Machine-learning estimates, not calculations

C on Ca's site next to Ga on Ca's site in CaF2 [Fm-3m] was studied in ML-DFT-HSE06 (remark: shallow levels aren't counted), where its (2−/3−) charge transition level below the CBM equals 2.29 eV.

Se on O's site next to interstitial Co in HfO2 [Pca21] was studied in ML-predicted DFT-HSE06 (remark: shallow levels aren't counted), where its (2−/3−) charge transition level below the CBM equals 0.28 eV.